All results below come from a machine-learned surrogate that estimates what the named method would give; none is a calculation or measurement. Some random noise has been added.

Next is Cu(001) on CoSi(110) (FeSi structure) with 9.2 atoms/nm² of Zr where the two meet (remark: this method has passed no lab check, and failed one on pairs that react), where ML-r2SCAN+rVV10 puts the interfacial work of separation at about 3.3 J/m^2.
Using ML-hybrid DFT (HSE06), we find that the stepwise interstitial binding energy for an interstitial Al atom held at a dopant-vacancy complex of composition Se4V in Si (remark: all defects neutral) is 1.03 eV.
Checked the ML-DFT (r2SCAN) segregation energy (final minus initial energy as the dopant leaves the semiconductor interior for the best interface site) for substitutional S on the Si site at the buried interface of Au (fcc)-covered SiGe(001) (remark: an idealized interface) and got -1.57 eV.
Here the segregation energy per atom (most stable interface position minus a position inside the semiconductor) for Co at an interstitial site at an interface site in the WB/Si(001) stack (remark: an idealized interface) is given by ML-DFT (r2SCAN) as -2.6 eV.
The relaxed adhesion energy (work per area to split the interface, minimized over which surface keeps the impurity) obtained with ML-r2SCAN+rVV10 for V(110) bonded to LiTaO3(10-10) (lithium niobate structure) with 8.5 atoms/nm² of H in between (remark: this method failed a lab check: a work of adhesion's change between two substrates) is 1.5 J/m^2.
Our ML-hybrid DFT (HSE06) estimate of the E_b (neutral defects, isolated defects minus complex) for a vacancy–Na defect pair (Vac_W–Na_i) in 2H-tungsten diselenide is about 1.81 eV.
In ML-hybrid DFT (HSE06), the binding energy E_b (neutral pair from neutral constituents, energy cost of separating the pair) associated with a nearest-neighbor Sr_Hf–Feᵢ pair in monoclinic hafnium dioxide is 5.7 eV.
System: the Au(111)/Y2SiO5(-111) (X2 oxyorthosilicate structure) junction incorporating 1.2e15 O atoms per square centimetre (remark: not checked against measurements); functional: ML-DFT (r2SCAN); relaxed separation energy per unit area: 1.1 J/m^2.
In this work, the pairing energy (neutral defects, positive = bound) for a pair made of fluorine on a lattice site and iron on a lattice site in germanium at the ML-hybrid DFT (HSE06) level is 1.70 eV.
The ML-hybrid DFT (HSE06) result for the pair stabilization energy (energy saved by combining two neutral defects into a neutral complex) of the nearest-neighbour pair of a single Cd atom replacing W and one Au atom adsorbed on the sheet in 1L WSe2 is 1.6 eV.
If ML-hybrid DFT (HSE06) is used for the (Si_{As}–Nbᵢ) defect complex in zinc blende boron monoarsenide, the resulting binding energy of the complex for neutral pair from neutral constituents (positive means attraction) is 2.6 eV.
The stepwise interstitial binding energy that ML-hybrid DFT (HSE06) assigns to the complex formed when Nb at an interstitial site joins a vacancy whose nearest neighbours include one Sn in diamond-cubic Ge (Fd-3m) (remark: all defects neutral) is 2.67 eV.
The entry for Cu on Sc's site next to La on Sc's site in cubic Sc2O3 (Ia-3) records the ML-hybrid DFT (HSE06) binding energy for neutral pair from neutral constituents (isolated defects minus complex) as 0.1 eV.
Here the dopant segregation energy (positive if the dopant prefers the semiconductor interior to every interface site) for interstitial Pd at the interface that Si(111) forms with Ti2Ga3 (remark: an idealized interface) is given by ML-DFT (r2SCAN) as about -2.2 eV.
With exchange and correlation described by ML-hybrid DFT (HSE06), the E_b (neutral pair from neutral constituents, energy cost of separating the pair) for the Re_Ge-Co_Ge complex in zinc blende GeSi (long-range-ordered alloy) is about 0.4 eV.
